Values estimated by a neural network (not first-principles results)

[ML-r2SCAN] GaPdAl11 (space group C2/m): unscreened Drude plasma frequency ħω_p = 7.54 eV